To the reader: each result here is what a machine-learned model estimates the named functional would give, not a calculation or measurement. Some random noise has been added.

In the ML-estimated HSE06 description of a complex of a single O vacancy and F at a site normally held by O at nearest-neighbour separation in Hf0.5Zr0.5O2 in hafnia's polar orthorhombic form, with Hf and Zr in alternate (001) planes, the association energy (energy released on pairing, with all species neutral) is -0.05 eV.
ML-estimated HSE06 | a pair of adjacent defects in WSe2 (P63/mmc) comprising P on the W sublattice and an extra Cu atom between lattice sites | pair stabilization energy (energy saved by combining two neutral defects into a neutral complex) | 1.8 eV
The binding energy (separated minus paired, all defects neutral) obtained with ML-estimated HSE06 for the first-neighbour pair formed by the Bi-on-O substitution and one Cd atom in place of a host Ga atom in Ga2O3 is about 1.8 eV.
Entry for the Ag_i defect with one Au atom in place of a host La atom as its nearest neighbour in La2O3: ML-estimated HSE06 neutral-pair binding energy = 5.1 eV.
The predicted binding energy (separated minus paired, all defects neutral) for the B_Ga substitutional defect paired with H at a site normally held by N at nearest-neighbour distance in wurtzite GaN, using ML-estimated HSE06, is 1.27 eV.
For Se occupying one O site and the F interstitial side by side in ZnO (remark: all defects neutral), the defect-defect binding energy at the ML-estimated HSE06 level of theory is 0.3 eV.
In the case of Co at an interstitial site adjacent to Na on the Hf sublattice in hafnon, HfSiO4 (remark: all defects neutral), the binding energy from ML-estimated HSE06 is about 8.31 eV.
The ML-estimated HSE06 number for the neutral-pair binding energy of interstitial Ta directly beside an interstitial S atom in HfZrO4 (Pc) is 4.9 eV.
Turning to Li occupying one Ca site adjacent to an extra Al atom between lattice sites in CaF2, the ML-estimated HSE06 neutral complex binding energy amounts to 8.4 eV.
